Estimates, from a fitted model

Columns: ML-estimated refractive index; ML-estimated band gap [eV]; ML-estimated thermal conductivity [W/(m K)]
K2H4BO4F | 1.45 6.67 1.14
Ru0.97Hf0.03S1.9 | 3.77 1.41 16.1
Hg(NH3)2Br2 | 1.82 3.37 1.00
ZrH8N2F6 | 1.47 7.33 1.81
LiAgSO4 | 1.64 4.83 1.15
Hf0.11Y0.89O1.9 | 2.34 2.42 3.53
Ce0.57Nd0.43O1.85 | 2.29 3.26 6.1
K2FeBr4 | 1.71 2.81 0.91